| crystal | symmetry | case | theory | remark | result |
|---|---|---|---|---|---|
| InZn3Pd4 | R-3m, rhombohedral | - | ML-r2SCAN | - | bulk resistivity at room temperature 9.2 μΩ cm |
| Pt2Co2La4Sr | Cmm2, orthorhombic | - | ML-r2SCAN | - | shear modulus G 14.7 GPa |
| interface between crystalline Zr3WC4 and amorphous HfO2 | - | - | ML-r2SCAN | a learned potential made the glass; this method failed a lab check | effective work function (EWF) 4.03 eV |
| Ru2PS3 | P-3m1, trigonal | - | ML-r2SCAN | - | shear modulus G 106 GPa |
| V2Ti3MgSi2O16 | C2/m, monoclinic | - | ML-r2SCAN | - | hole effective mass 4.1 m₀ |
| Co5TeO7 | P21, monoclinic | - | ML-r2SCAN+U | - | incompressibility 100 GPa |
| CuPd(110)/bixbyite-structured In2O3(110) interface | - | - | ML-r2SCAN+rVV10 with HSE06 band edges | - | Schottky barrier Φn 0.21 eV |
| TiO2 (titanium(IV) oxide) | P42/mnm, tetragonal | Ti_i, in the growth limit that most favours this defect | ML-r2SCAN with HSE06 band edges | further charges may be stable | formation energy with the Fermi level at midgap -2.58 eV |